Estimates, from a fitted model

For each compound: ML-estimated bandgap [eV]; ML-estimated bulk modulus B [GPa]
Cs2AgBi0.44Sb0.56Br6 = 2.14 22.9
TlCe2CuSe4 = 1.38 45.8
Si₀.₀₈Ge₀.₉₂C = 2.54 191
Bi₁.₉₉Cu₀.₀₁Se₂.₉₉ = 0.39 40.3
cubic Mn₂RuO₄ (Fd3̄m, cubic) = 1.43 147
KMgGe₀.₄₆C₀.₅₄O₃F = 6.58 69
EuTiAg0.75Li0.25O4 (Pbcm) = 3.04 141
ScH₀.₄₅F₂.₅₅ = 8.10 64